Estimates, from a fitted model

# ML-estimated band gap [eV]; ML-estimated bulk modulus B [GPa]
LaCsSiS4, 4.0 24.3
InNaSe0.64S1.36, 2.7 45.6
Cs2ScGaTe4, 1.7 15.0
KIn2Ag3Te5, 1.1 26.7
Li1.99Au0.01CdSnS4, 2.8 42.0
Zn0.81Hg0.19S, 2.5 72
SrBrCl, 6.7 34.9
Sb2Se0.86S2.14, 1.4 28.6